Estimated by a model fitted to DFT

Calculations on As on O's site next to C on Hf's site in baddeleyite-type HfO2 with surrogate HSE06 (remark: shallow levels aren't counted) yield a transition level above valence band (+7/+5) of 0.72 eV.
With ML-HSE06, we obtain for one Mg atom in place of a host Si atom paired with B at a site normally held by C at nearest-neighbour distance in 4H-SiC (P63mc) (remark: shallow levels aren't counted) a location of ε(-2/-3) above the valence band edge of 2.98 eV.